Estimated by a model fitted to DFT

the Zr$_{5}$Ge$_{3}$(10$\bar{1}$0)/Bi$_{2}$SiO$_{5}$(100) interface was studied in ML-predicted r²SCAN+rVV10 (remark: this method failed a lab check: work of separation), where its work of separation equals 4.16 J/m².
Within ML-predicted r²SCAN+rVV10, the CrO$_{2}$(100)/NbRh$_{3}$(100) interface is found to have a work of separation of 2.93 J/m².
Within ML-predicted r²SCAN+rVV10, the IrGe$_{4}$(10$\bar{1}$1)/BaS(100) interface (remark: this method failed a lab check: work of separation) is found to have a work of separation of 0.72 J/m².
the Nb(111)/Ir(110) interface was studied in ML-predicted r²SCAN+rVV10, where its work of separation equals 6.16 J/m².
the TiAl(001)/TaSi$_{2}$(0001) interface was studied in ML-predicted r²SCAN+rVV10, where its work of separation equals 4.89 J/m².
the Hf$_{5}$Si$_{3}$(0001)/CaIn$_{2}$P$_{2}$(0001) interface was studied in ML-predicted r²SCAN+rVV10 (remark: this method failed a lab check: work of separation), where its work of separation equals 2.62 J/m².
Within ML-predicted r²SCAN+rVV10, a Re(0001) coating on Ta$_{2}$C(01$\bar{1}$2) (anti-CdI2 type) (remark: this method has passed no lab check, and failed one on pairs that react) is found to have a work of separation of 4.36 J/m².
Within ML-predicted r²SCAN+rVV10, Pm-3m SmRh(111) on Pnma Ca3SiO(110) (remark: this method failed a lab check: work of separation) is found to have a work of separation of 1.92 J/m².
Within ML-predicted r²SCAN+rVV10, the YGa$_{2}$(11$\bar{2}$0)/Ba$_{3}$In$_{2}$O$_{6}$(001) interface (remark: this method failed a lab check: work of separation) is found to have a work of separation of 1.35 J/m².
Within ML-predicted r²SCAN+rVV10, a Sc(0001) coating on KTaO$_{3}$(110) (cubic perovskite type) (remark: this method failed a lab check: a work of adhesion's change between two substrates) is found to have a work of separation of 2.41 J/m².
Within ML-predicted r²SCAN+rVV10, the Mo$_{3}$B$_{2}$(100)/PtGe$_{2}$(110) interface is found to have a work of separation of 3.35 J/m².
the Zr$_{2}$Se(010)/Sb$_{2}$Te$_{3}$(0001) interface was studied in ML-predicted r²SCAN+rVV10 (remark: this method failed a lab check: work of separation), where its work of separation equals 1.86 J/m².